These calculated values have been blurred a little, so none is exact

Formula, Space group, System, Method, Remark, Result
4H-silicon carbide, -, Ge incorporated on the Si sublattice complexed with a C vacancy, approximate HSE06, -, binding energy (positive if they attract) (Ge_Si(0) + v_C(-2) → Ge_Si–v_C(-2)) 0.73 eV
bixbyite In2O3, Ia-3, Ge on In's site next to Mo on In's site, approximate HSE06, -, binding energy (positive if they attract) (Ge_In(+1) + Mo_In(+3) → Ge_In–Mo_In(+4)) -0.64 eV
anatase titanium dioxide, I4₁/amd, "Cr diffusing interstitially, q=+3, unpaired electrons: 3", approximate r2SCAN, -, migration barrier (in all three dimensions) 0.9 eV
α-quartz silica, P3₂21, "Pt diffusing interstitially, q=+2", approximate r2SCAN, -, migration barrier (along [0 0 1]) 0.65 eV
zinc oxide (ZnO), -, Ga incorporated on the Zn sublattice complexed with Ga incorporated on the Zn sublattice, approximate HSE06, -, binding energy (positive if they attract) (Fermi level at the conduction band's bottom) -0.14 eV
monoclinic HfO2, P21/c, Nb on Hf's site next to Si on Hf's site, approximate HSE06, -, transition level below conduction band (-2/-3) 0.3 eV
beta-gallium oxide, C2/m, C incorporated on the O sublattice complexed with a Ga interstitial, approximate HSE06, -, binding energy (positive if they attract) (between neutral defects) 4.08 eV
rutile tin dioxide, -, F incorporated on the O sublattice complexed with N incorporated on the O sublattice, approximate HSE06, F_O–N_O(+5) may not be converged; the host may rearrange around F_O–N_O(+5); N_O(+4) may not be converged; the host may rearrange around N_O(+4), binding energy (positive if they attract) (F_O(+1) + N_O(+4) → F_O–N_O(+5)) -1.42 eV